Estimated by a model fitted to DFT

Pb2OClF(010) deposited on cubic CdS(100) was studied in ML-estimated r2SCAN+rVV10, where its work of interfacial separation equals 1.1 J m⁻². Sr4P2O(001) deposited on LuNbO4(110) was studied in ML-estimated r2SCAN+rVV10, where its work of interfacial separation equals 1.5 J m⁻². Within ML-estimated r2SCAN+rVV10, Hf(10-10) deposited on Zr(10-11) is found to have a work of interfacial separation of 3.6 J m⁻². FePt(101) deposited on MoB2(01-12) was studied in ML-estimated r2SCAN+rVV10, where its work of interfacial separation equals 3.1 J m⁻². Y5Ge3(0001) deposited on RbTbSe2(0001) was studied in ML-estimated r2SCAN+rVV10 (remark: this method failed a lab check: work of separation), where its work of interfacial separation equals 0.7 J m⁻². P-6m2 ZrTe(11-20) on Cmcm ZrGe2(010) was studied in ML-estimated r2SCAN+rVV10, where its work of interfacial separation equals 2.3 J m⁻². Within ML-estimated r2SCAN+rVV10, Nb3Te(100) deposited on RhSi(100) is found to have a work of interfacial separation of 3.4 J m⁻². Within ML-estimated r2SCAN+rVV10, Fe(100) deposited on ZrTe(11-20) is found to have a work of interfacial separation of 2.3 J m⁻².